Estimates for ideal, clean interfaces

TmOI(001) on top of CuCl(110) was studied in estimated r2SCAN+rVV10, where its work of separation equals 0.2 J/m².
Within estimated r2SCAN+rVV10, Gd2BiO2(001) on top of Ni3Sn4(100) is found to have a work of separation of 2.3 J/m².
Within estimated r2SCAN+rVV10, V-terminated V3Si(001) covered by Ti(0001) (remark: this method has passed no lab check, and failed one on pairs that react) is found to have a work of separation of 4.4 J/m².
CoGa(111) on top of K2PtCl6(111) was studied in estimated r2SCAN+rVV10 (remark: this method failed a lab check: work of separation), where its work of separation equals 1.4 J/m².
Within estimated r2SCAN+rVV10, tetragonal YSi2(001) on top of rhombohedral LaAlO3(01-12) (remark: this method failed a lab check: work of separation) is found to have a work of separation of 1.6 J/m².
Within estimated r2SCAN+rVV10, Gd3NbO7(100) on top of MgCN2(11-20) is found to have a work of separation of 1.4 J/m².
Within estimated r2SCAN+rVV10, cubic CsPbBr3(110) on top of LiZnN(100) is found to have a work of separation of 0.5 J/m².
Within estimated r2SCAN+rVV10, Ta2Se(001) on top of LaNi2(100) is found to have a work of separation of 1.3 J/m².
ScGe(001) on top of YGe3(010) was studied in estimated r2SCAN+rVV10, where its work of separation equals 1.9 J/m².
NiS(11-20) on top of AlB2-type YSi2(10-10) was studied in estimated r2SCAN+rVV10, where its work of separation equals 1.9 J/m².
I41/amd Sn(100) on Pm-3m NbIr3(110) was studied in estimated r2SCAN+rVV10, where its work of separation equals 3.6 J/m².
Within estimated r2SCAN+rVV10, Fe2B(001) on top of TiC(100) is found to have a work of separation of 4.2 J/m².